ML estimates.

non-crystalline ZrSbS (atomic ratio Zr:Sb:S = 23:33:44); ML-r2SCAN with HSE06's shift (remark: a learned potential made the glass; this method failed a lab check); estimated Tauc gap: 1.26 eV
amorphous Mg54La43Al3 oxide; ML-r2SCAN with HSE06's shift (remark: a learned potential made the glass; this method failed a lab check); estimated Tauc gap: 5.01 eV